Predictions of a model fitted to DFT for materials that may not exist (not calculations).

orthorhombic niobium disilicide (170) (space group Cmcm) was studied in ML-DFT (r2SCAN), where its work function equals 4.49 eV. Within ML-hybrid DFT (HSE06), Si_{Ga} in orthorhombic Ca5 Ga6 O14 (space group Cmc21) (remark: further charges may be stable) is found to have a transition level above valence band (+1/0) of 4.92 eV. Within ML-hybrid DFT (HSE06), P_{S} in monoclinic Ag3 B1 S3 (space group C2/c) (remark: further charges may be stable) is found to have a transition level above valence band (0/-1) of 0.66 eV. SrNi2(AsO4)2 (space group P21/c) was studied in ML-DFT (r2SCAN), where its mean electron effective mass equals 0.49 m_e. monoclinic F4 Mn1 Tl1 (space group P21/c) was studied in ML-DFT (r2SCAN), where its predicted band gap equals 1.46 eV. Ti3Hf in contact with a-HfO2 was studied in ML-DFT (r2SCAN) (remark: a learned potential made the glass), where its unrelaxed work of separation equals 4.13 J/m². the junction between Ba0.5Pb0.5Hf0.25Sn0.75O3 and PbTiO3 on a (001) SrTiO3 substrate was studied in an ML model of a dielectric-dependent hybrid+SOC (remark: this method failed a lab check), where its electron barrier from the first layer into the second equals -0.94 eV. B2 YAg(111) on a spinel Co3O4(111) substrate was studied in ML-r2SCAN+rVV10 (remark: this method failed a lab check), where its work of separation equals 4.61 J/m². Within ML-DFT (r2SCAN), tetragonal hafnium trialuminide (space group I4/mmm) is found to have a bulk modulus of 114 GPa. Rb2Ag6Hg3H6Cl2 (space group P-1) was studied in ML-hybrid DFT (HSE06), where its predicted band gap equals 0.64 eV. monoclinic Cu1 F4 Ni1 (space group Pc) was studied in ML-r2SCAN+U, where its predicted band gap equals 2.21 eV. Within ML-r2SCAN+rVV10, orthorhombic C2 Sc2 Sn1 Y2 (space group Cmm2) is found to have a plasma frequency of 1.97 eV. Within ML-DFT (r2SCAN), CoSi2 on CdZnTe2(001) is found to have an interface energy of 1.55 J/m². Within ML-r2SCAN+rVV10, hexagonal Ca2 O8 Ti3 (space group P63mc) is found to have a predicted band gap of 3.11 eV. GdSnPt6WAu2 (space group P-62m) was studied in ML-DFT (r2SCAN), where its plasma frequency equals 3.40 eV. Within ML-r2SCAN+rVV10 with HSE06 band edges, the VS2/WS2 monolayer contact (remark: this method failed a lab check) is found to have an electron barrier of 1.66 eV.